N14NaNi7O45Sb (space group P-1) by ML-r2SCAN -> mh 15.7 m_e
FeIrGe2 (space group P4/mmm), (110) surface by ML-r2SCAN -> WF 4.64 eV
lithium orthothiostannate (Li4SnS4) (space group P-42_1c), (102) facet by ML-r2SCAN -> IP 5.75 eV
β-Ga1.75In0.25O3/β-Al0.25In0.25Ga1.5O3 (substrate: β-Al0.5Ga1.5O3(001)) by an ML model of a dielectric-dependent hybrid + spin-orbit coupling (remark: this method failed a lab check) -> conduction band lineup (β-Al0.25In0.25Ga1.5O3 measured from β-In0.25Ga1.75O3) 0.18 eV